README: all listed values are machine-learned estimates of what the stated method would give and should not be cited as calculations or measurements. Some random noise has been added.

Property: work of separation after relaxation; system: Ni(001) deposited over an amount of P equivalent to 0.42 ML on corundum-type Al2O3(11-20) (remark: this method failed a lab check: a work of adhesion's change between two substrates); estimated r2SCAN+rVV10 value: 0.8 J/m².
Estimated r2SCAN puts the separation energy per unit area (after relaxation, impurity kept on the side that minimizes the energy) for the Al(111)/LiF(001) (rock salt structure) boundary decorated with 3/4 ML of Mg (remark: not checked against measurements) at 0.3 J/m².
Checked the estimated r2SCAN+rVV10 work of separation after relaxation for Mo(110) deposited over an amount of S equivalent to 0.71 ML on W2C(111) (ζ-Fe2N structure) (remark: this method has passed no lab check, and failed one on pairs that react) and got 2.15 J/m².
The relaxed film-substrate work of separation that estimated r2SCAN+rVV10 assigns to a film of Al(111) on B-ended TaB2(0001) (aluminium diboride structure) with an amount of B equivalent to 1/3 ML at the interface (remark: this method has passed no lab check, and failed one on pairs that react) is 2.39 J/m2.
Property: relaxed work of separation (impurity left on the energetically preferred surface); system: Ag(111) on Zr-ended aluminium diboride-type ZrB2(0001) with 6.6e14 atoms/cm² of C where the two meet (remark: this method has passed no lab check, and failed one on pairs that react); estimated r2SCAN+rVV10 value: 2.6 J/m2.
System: the interface between Re(0001) and tungsten carbide-type MoC(10-10) containing F impurities at 1.2e15 cm⁻² (remark: this method has passed no lab check, and failed one on pairs that react); functional: estimated r2SCAN+rVV10; relaxed work of separation (cost per unit area of detaching the film, with the impurity on the more favourable face): 0.4 J/m².
System: the Sn(100)/TiSi2(010) (C54 structure) interface with a sheet density of 1.1e15 Zr atoms per cm² (remark: this method has passed no lab check, and failed one on pairs that react); functional: estimated r2SCAN+rVV10; relaxed film-substrate work of separation: 3.0 J/m².
Note on Ni(111) on rutile-type SnO2(110) with H impurities at 4.7e14 cm⁻² where the two meet (remark: not checked against measurements): relaxed interfacial work of separation with estimated r2SCAN is 1.0 J/m2.
Question: For an overlayer of Bi(0001) on VC(001) (rock salt structure) with 4.9e14 P atoms per square centimetre at the buried interface (remark: not checked against measurements), what is the work of separation after relaxation in estimated r2SCAN? Answer: 0.1 J/m2.
Checked the estimated r2SCAN+rVV10 separation energy per unit area (after relaxation, impurity kept on the side that minimizes the energy) for a film of Au(111) on tungsten carbide-type MoC(10-10) with 12.2 atoms/nm² of O at the interface (remark: this method has passed no lab check, and failed one on pairs that react) and got 0.46 J/m2.
Turning to Nb(110) on S-ended 211 MAX-type Ti2SC(0001) with a sheet density of 7.9e14 S atoms per cm² where the two meet (remark: not checked against measurements), the estimated r2SCAN work of separation amounts to 0.03 J/m².
The estimated r2SCAN+rVV10 number for the relaxed work of adhesion of LiF(001) (rock salt structure) coated with Al(001), with a sheet density of 9.9e14 F atoms per cm² at the boundary (remark: this method failed a lab check: a work of adhesion's change between two substrates) is about 0.59 J/m².
According to estimated r2SCAN+rVV10, the interfacial work of separation for an interface holding an amount of F equivalent to 0.13 ML between Cu(111) and CaO(001) (rock salt structure) (remark: this method failed a lab check: a work of adhesion's change between two substrates) equals about 0.84 J/m2.
